Estimated by a model fitted to DFT

We ran ML-HSE06 on the Li_Hf-Mg_Hf pair in HfZrO4 [Pc] (an ordered alloy) (remark: shallow levels aren't counted) and found that its ε(-1/-2) above the valence band maximum is 1.59 eV. When a nearest-neighbor pair of an extra, interstitial Cu atom and Mg at a Zr site in monoclinic ZrO2 is calculated with estimated HSE06, the reaction energy gain for Mg_Zr(-2) + Cu_i(-1) → Mg_Zr–Cu_i(-3) is 0.23 eV.